Surrogate-model predictions for possibly hypothetical materials (not simulated directly):

At the ML-r2SCAN+rVV10 with HSE06 band edges level, 1L Sb2Te3 on a CoSi2(110) electrode (remark: this method failed a lab check) shows a Schottky barrier to the conduction band of -0.12 eV. At the ML-r2SCAN+rVV10 with HSE06 band edges level, monolayer GeS on AuAl2(111) (remark: this method failed a lab check) shows a Schottky barrier to the conduction band of 0.96 eV.